Formula & Space group & Case & Method & Remark & Result \\
\hline
tetragonal CaCs$_8$ & I4/m & - & ML-DFT (r2SCAN) & - & estimated band gap 0.0 eV \\
(01$\bar{1}$2)-oriented rhombohedral Al$_2$CuN$_2$ surface & R$\bar{3}$m & - & ML-r2SCAN+rVV10 & - & surface energy 1.7 J/m² \\
K4ReN5 & I4 & - & ML-DFT (r2SCAN) & - & hole mass 11 m_e \\
(011)-oriented orthorhombic ZrLa$_2$S$_5$ surface & Pnma & from the bulk band edges & ML-hybrid DFT (HSE06) & - & ionization potential 5.0 eV \\
monoclinic Pt$_{17}$MgS$_{36}$ & P2/m & - & ML-HSE06+D3 & - & formation energy -0.4 eV per atom \\
Hf2Ti6C4NO3 & Amm2 & (133) surface & ML-DFT (r2SCAN) & - & surface energy 1.7 J/m² \\
AlAs(001)–ScRh$_3$ interface & - & - & ML-r2SCAN with HSE06 band edges & this method failed a lab check & electron barrier 0.7 eV \\
interface of BiYO$_3$ with LaScO$_3$, coherently strained to (001)-oriented SrZr$_{0.25}$Ti$_{0.75}$O$_3$ & - & - & an ML model of a dielectric-dependent hybrid + spin-orbit coupling & this method failed a lab check & electron barrier from the first layer into the second 1.5 eV \\
Sn(100) on SrF2(110) (fluorite structure) & - & - & ML-r2SCAN+rVV10 & this method failed a lab check & work of separation 0.3 J/m² \\
orthorhombic Ag$_3$BiSe$_4$ & Pmn2$_1$ & neutral vacancy on the Ag sublattice, at the Ag-rich extreme & ML-DFT (r2SCAN) & - & formation energy 0.7 eV \\
orthorhombic AlScAs$_2$ & Pmc2$_1$ & - & ML-DFT (r2SCAN) & - & electronic permittivity by r2SCAN 9 \\
Cs2CaSnTe4 & Fddd & - & ML-r2SCAN+rVV10 & without LO-TO splitting & highest zone-center phonon frequency 218 cm⁻¹ \\